Compound & Functional & Remark & Electron barrier [eV] \\
\hline
ZrB12 on BAs(001) & ML-r2SCAN with HSE06 band edges & this method failed a lab check & 1.1 \\
LaIr$_2$/Si (100) interface & ML-r2SCAN with HSE06 band edges & this method failed a lab check & 0.5 \\
Sm/InGaP$_2$ (001) interface & ML-r2SCAN with HSE06 band edges & this method failed a lab check; 4f levels left out & 0.5 \\
Pd5B2 on 4H-SiC(000-1) & ML-r2SCAN with HSE06 band edges & this method failed a lab check & 1.2 \\
CuSe$_2$/GaAs (110) interface & ML-r2SCAN with HSE06 band edges & this method failed a lab check & 0.7 \\
PdCoO$_2$/ZnTe (001) interface & ML-r2SCAN with HSE06 band edges & this method failed a lab check & 1.7 \\
Re$_3$B/CdS (10$\bar{1}$0) interface & ML-r2SCAN with HSE06 band edges & this method failed a lab check & 0.1 \\
IrSn$_2$/AlN (10$\bar{1}$0) interface & ML-r2SCAN with HSE06 band edges & this method failed a lab check & 3.0 \\
ScB$_{12}$/Ge (110) interface & ML-r2SCAN with HSE06 band edges & this method failed a lab check & 0.4 \\
AuGa/AlGaAs$_2$ (001) interface & ML-r2SCAN with HSE06 band edges & this method failed a lab check & 1.1 \\
ScPt on ZnO(10-10) & ML-r2SCAN with HSE06 band edges & this method failed a lab check & -0.3 \\
YCu$_5$/Si (110) interface, with Zn segregated at the interface & ML-r2SCAN with HSE06 band edges & this method failed a lab check & 0.4 \\
Ni$_2$B/4H-SiC (0001) interface & ML-r2SCAN with HSE06 band edges & this method failed a lab check & 1.5 \\
ZrNi2Si2 on c-BN(001) & ML-r2SCAN with HSE06 band edges & this method failed a lab check & 2.9 \\
Zr3In on c-BN(110) & ML-r2SCAN with HSE06 band edges & this method failed a lab check & 3.2 \\
Y$_5$Si$_3$/GaN (000$\bar{1}$) interface & ML-r2SCAN with HSE06 band edges & this method failed a lab check & 0.7 \\